Machine-learning estimates, not calculations

ML-HSE06 predicts that the Mg–Ca complex (MgSi–CaSi) in β-Si<sub>3</sub>N<sub>4</sub> has a binding energy (positive if they attract) (between neutral defects) of 1.92 eV.
estimated HSE06 predicts that the Zr–Ga complex (ZrSn–GaSn) in romarchite (SnO) (remark: shallow levels aren't counted) has a transition level above valence band (+1/0) of 0.15 eV.
surrogate r2SCAN gives Cd migration by the vacancy mechanism in BAs (F-43m) (zinc-blende, on B's site, paired with a vacancy of B, charge -4) a migration barrier of 3.75 eV.
ML-HSE06 predicts that Y on Ga's site next to interstitial O in beta-Ga2O3 (C2/m) (remark: shallow levels aren't counted) has a transition level above valence band (0/-2) of 2.98 eV.
ML-estimated HSE06 predicts that the Te–Sc complex (TeN–ScGa) in wurtzite GaN has a binding energy (positive if they attract) (between neutral defects) of 0.1 eV.
ML-HSE06 predicts that Ca on In's site next to Zr on In's site in bixbyite In2O3 (Ia-3) (remark: shallow levels aren't counted) has a transition level above valence band (+1/0) of 0.32 eV.
ML-estimated HSE06 predicts that the Cu–P complex (Cu<sub>i</sub>–P<sub>Hf</sub>) in baddeleyite-type HfO<sub>2</sub> has a binding energy (positive if they attract) (P_Hf(-1) + Cu_i(+1) → P_Hf–Cu_i(0)) of 1.62 eV.
surrogate HSE06 predicts that the K–Fe complex (K<sub>i</sub>–Fe<sub>Al</sub>) in corundum (Al<sub>2</sub>O<sub>3</sub>) (remark: shallow levels aren't counted) has a transition level below conduction band (+2/+1) of 7.38 eV.
ML-estimated HSE06 predicts that the W–Sn complex (WGa–SnGa) in ZB GaAs has a binding energy (positive if they attract) (between neutral defects) of 0.37 eV.
ML-estimated HSE06 gives C on Zr's site next to interstitial H in HfZrO4 (Pc) (an ordered alloy) a binding energy (positive if they attract) (Fermi level at the host's own trapped hole's level) of 0.45 eV.
ML-HSE06 gives Be on Si's site next to Hf on Si's site in alpha-quartz SiO2 (P3221) a binding energy (positive if they attract) (between neutral defects) of 1.21 eV.
estimated r2SCAN predicts that Mn migration by the interstitial mechanism in GeO2 (P3121) (α-quartz, charge +1) has a migration barrier of 0.31 eV.